Surrogate-model predictions

| Formula | Symmetry | System | Method | Remark | Result |
|---|---|---|---|---|---|
| monoclinic O₂Zr | #14 | defect pair of tungsten on the zirconium site and a nickel interstitial | ML-estimated HSE06 | shallow levels aren't counted | acceptor ionization energy (0/1−) 4.62 eV |
| monoclinic HfO₂ | - | defect pair of arsenic on the oxygen site and bromine on the oxygen site | surrogate HSE06 | shallow levels aren't counted | (0/2−) defect level above the top of the valence band 5.29 eV |
| beta-Ga₂O₃ | #12 | defect pair of tungsten on the gallium site and an oxygen vacancy | surrogate HSE06 | shallow levels aren't counted | (1+/0) defect level above the top of the valence band 3.37 eV |
| wurtzite GaN | - | defect pair of tellurium on the nitrogen site and a gallium vacancy | ML-estimated HSE06 | shallow levels aren't counted | acceptor ionization energy (0/1−) 2.19 eV |
| alpha-quartz O₂Si | #154 | defect pair of arsenic on the silicon site and a chromium interstitial | estimated HSE06 | shallow levels aren't counted | (3+/2+) defect level above the top of the valence band 0.89 eV |
| alpha-Al₂O₃ | #167 | defect pair of germanium on the aluminum site and molybdenum on the aluminum site | ML-estimated HSE06 | shallow levels aren't counted | (4+/3+) defect level above the top of the valence band 1.02 eV |
| 2H-AlN | - | defect pair of lanthanum on the aluminum site and phosphorus on the nitrogen site | ML-predicted HSE06 | shallow levels aren't counted | (2+/1+) defect level above the top of the valence band 1.16 eV |